crystal & symmetry & system & theory & energy of formation [eV] \\
\hline
SrGaTaO5 & C2/c & neutral O vacancy, O-rich & ML-r2SCAN & 4.88 \\
Ba3Ti2O6(O2) & Cm & neutral O vacancy, O-rich & ML-r2SCAN & 0.63 \\
PdPtBi & C2/m & neutral Pd vacancy, Pd-rich & ML-r2SCAN & 0.39 \\
Co3Pt & Pm-3m & neutral Co vacancy, Co-rich & ML-r2SCAN & 1.46 \\
tetragonal Ca$_2$NiO$_3$Br & P4/nmm, no. 129 & neutral O monovacancy (V$_\text{O}$), O-rich & ML-r2SCAN+U & 1.10 \\
trigonal Rh$_2$Al$_3$ & P$\bar{3}$m1, no. 164 & neutral Rh monovacancy (V$_\text{Rh}$), Rh-rich & ML-r2SCAN & 2.49 \\
orthorhombic TaVMo$_2$B$_4$ & Amm2, no. 38 & neutral Mo monovacancy (v$_\text{Mo}$), Mo-rich & ML-r2SCAN & 2.24 \\
LiHoGe & P-62m & neutral Ge vacancy, Ge-rich & ML-r2SCAN & 3.26 \\
YRh2 & Fd-3m & neutral Y vacancy, Y-rich & ML-r2SCAN & 3.35 \\
hexagonal Ti$_{12}$CrAl$_3$ & P$\bar{6}$m2, no. 187 & neutral Ti monovacancy (V$_\text{Ti}$), Ti-rich & ML-r2SCAN & 1.63 \\
Y2AlMoO6 & P21/c & neutral O vacancy, O-rich & ML-r2SCAN+U & 6.39 \\
K3AsSeS3 & Pnma & neutral S vacancy, S-rich & ML-r2SCAN & 1.02 \\
PrPdCd & P-62m & neutral Pr vacancy, Pr-rich & ML-r2SCAN & 3.02 \\
hexagonal Li$_3$N & P6$_3$22, no. 182 & neutral Li monovacancy (V$_\text{Li}$), Li-rich & ML-r2SCAN & 1.45 \\
TaCoB & P-62m & neutral Ta vacancy, Ta-rich & ML-r2SCAN & 3.83 \\
trigonal ZrV$_{11}$B$_4$Ir$_6$ & P$\bar{3}$m1, no. 164 & neutral vanadium monovacancy (v$_\text{V}$), V-rich & ML-r2SCAN & 2.59 \\
monoclinic ordered Cs$_{0.5}$Na$_{0.5}$Se$_2$ & P2$_1$, no. 4 & neutral Na monovacancy (V$_\text{Na}$), Na-rich & ML-r2SCAN & 2.87 \\
hexagonal TaRe$_3$N$_6$ & P6$_3$/mcm, no. 193 & neutral N monovacancy (V$_\text{N}$), N-rich & ML-r2SCAN & 1.44 \\
ScNbN2 & Pnma & neutral N vacancy, N-rich & ML-r2SCAN & 3.18 \\
tetragonal Li$_6$GeTe & I4$_1$/amd, no. 141 & neutral Li monovacancy (V$_\text{Li}$), Li-rich & ML-r2SCAN+rVV10 & 0.79 \\
tetragonal Ca$_2$YZn$_2$ & P4/mbm, no. 127 & neutral Zn monovacancy (V$_\text{Zn}$), Zn-rich & ML-r2SCAN & 0.95 \\
trigonal U$_2$Mn$_{12}$Co$_2$NiSn$_5$Rh & P3, no. 143 & neutral Co monovacancy (V$_\text{Co}$), Co-rich & ML-r2SCAN & 0.72 \\
AgTlS2 & I-42d & neutral Ag vacancy, Ag-rich & ML-r2SCAN & 1.02 \\
hexagonal Sc$_6$IrZn$_2$ & P$\bar{6}$2m, no. 189 & neutral Ir monovacancy (V$_\text{Ir}$), Ir-rich & ML-r2SCAN & 3.29 \\